Estimated by a model fitted to DFT

A Ca–Fe defect pair (Ca_{Zr}–Fe_{Zr}) in monoclinic zirconia (space group No. 14) was studied in ML-estimated HSE06 hybrid DFT, where its pair binding energy (Ca_{Zr}′′ + Fe_{Zr}′′ ⇌ (Ca_{Zr}–Fe_{Zr})′′′′, energy cost of separating the pair) equals -0.61 eV.
A Ga–Y defect pair (Ga_{Zr}–Y_{Zr}) in zircon-type ZrSiO4 was studied in ML-estimated HSE06 hybrid DFT, where its pair binding energy (p-type limit, EF = Ev, energy cost of separating the pair) equals 0.64 eV.
He migration by the interstitial mechanism in TiC (space group Fm-3m) (rock-salt) was studied in ML-predicted r2SCAN meta-GGA, where its migration barrier equals 1.43 eV.
Within ML-estimated HSE06 hybrid DFT, Br on O's site next to a vacancy of O in monoclinic HfO2 (space group P21/c) (remark: shallow levels aren't counted) is found to have a trap level Et − Ev (-1/-2) of 5.49 eV.
An O–Zn defect pair (O_{Hf}–Zn_{Hf}) in HZO (HfZrO4) (space group No. 7) (alloy with ordered site occupancy) was studied in ML-HSE06 hybrid DFT (remark: shallow levels aren't counted), where its trap level Et − Ev (-6/-7) equals 5.5 eV.
Within ML-estimated r2SCAN meta-GGA, vacancy-assisted diffusion of substitutional Mo on Si sites in silicon carbide (SiC) (space group No. 186) (4H, charge state +1) is found to have a migration barrier of 5.43 eV.
Within ML-predicted HSE06 hybrid DFT, a C–Ni defect pair (C_{Al}–Ni_{Al}) in α-alumina is found to have a pair binding energy (C_{Al}• + Ni_{Al}′ ⇌ (C_{Al}–Ni_{Al})×, energy cost of separating the pair) of 1.18 eV.
A Sr–Ta defect pair (Sr_{Si}–Ta_{Si}) in disilicon dinitride oxide (Si2N2O) (space group No. 36) was studied in surrogate HSE06 hybrid DFT (remark: shallow levels aren't counted), where its trap level Et − Ev (+2/+1) equals 0.1 eV.
A Sc–F defect pair (Sc_{Mo}–F_{i}) in 2H-molybdenum disulfide was studied in estimated HSE06 hybrid DFT, where its pair binding energy (Sc_{Mo}′ + F_{i}′ + h⁺ ⇌ (Sc_{Mo}–F_{i})′, energy cost of separating the pair) equals 0.41 eV.
Within estimated HSE06 hybrid DFT, a Ba–Be defect pair (Ba_{Ga}–Be_{i}) in wurtzite gallium nitride is found to have a pair binding energy (Ba_{Ga}× + Be_{i}•• ⇌ (Ba_{Ga}–Be_{i})••, energy cost of separating the pair) of 0.82 eV.
Within ML-HSE06 hybrid DFT, a Cl–H defect pair (Cl_{O}–H_{i}) in cubic scandium oxide is found to have a pair binding energy (Cl_{O}••• + H_{i}• ⇌ (Cl_{O}–H_{i})••••, energy cost of separating the pair) of -0.47 eV.
An Al–P defect pair (Al_{Hf}–P_{O}) in hafnium silicate (HfSiO4) (space group No. 141) was studied in surrogate HSE06 hybrid DFT, where its pair binding energy (Al_{Hf}′ + P_{O}••••••• ⇌ (Al_{Hf}–P_{O})••••••, energy cost of separating the pair) equals 4.08 eV.
A F–Zn defect pair (F_{O}–Zn_{Mg}) in rock-salt magnesium oxide was studied in ML-estimated HSE06 hybrid DFT (remark: shallow levels aren't counted), where its trap level Et − Ev (+1/0) equals 5.57 eV.
A N–Si defect pair (N_{C}–Si_{C}) in cubic diamond (carbon) was studied in ML-predicted HSE06 hybrid DFT (remark: shallow levels aren't counted), where its trap level Et − Ev (+1/0) equals 3.58 eV.
Within surrogate HSE06 hybrid DFT, a Ga–S defect pair (Ga_{Ge}–S_{O}) in α-quartz germanium dioxide (space group No. 152) is found to have a pair binding energy (neutral pair from neutral constituents, energy cost of separating the pair) of 1.85 eV.
F on O's site next to Re on La's site in hexagonal La2O3 (space group P-3m1) was studied in surrogate HSE06 hybrid DFT (remark: shallow levels aren't counted), where its trap level Et − Ev (+1/0) equals 4.3 eV.